Compound	Space group	Case	Theory	Result
Ag	Fm-3m	dilute W solute	ML-r2SCAN	heat of solution from its element 3.4 eV
BeSn5Bi2	P-4m2	-	ML-r2SCAN	predicted band gap 0.0 eV